Surrogate-model predictions (not calculations)

We ran ML-r2SCAN on Pb3BCNCl2 (Pnma, no. 62) and found that its band center of the strongest IR absorption is 1459 cm-1.
We ran ML-r2SCAN on SbO2F (Cc, no. 9) and found that its band center of the strongest IR absorption is 693 cm-1.